ML-r2SCAN+rVV10 predicts that the AgMg(110)–litharge-type SnO(001) interface (remark: this method failed a lab check) has a work of separation of 0.7 J/m².
ML-r2SCAN+rVV10 predicts that Rh(111) on ZnTiO3(10−14) (ilmenite structure) (remark: this method failed a lab check) has a work of separation of 1.5 J/m².
ML-r2SCAN+rVV10 gives the Bi(0001)–In$_2$O$_3$(0001) (corundum type) interface (remark: this method failed a lab check) a work of separation of 0.7 J/m².
ML-r2SCAN+rVV10 predicts that the Pb(001)–orthorhombic perovskite-type LaInO$_3$(001) interface (remark: this method failed a lab check) has a work of separation of 0.6 J/m².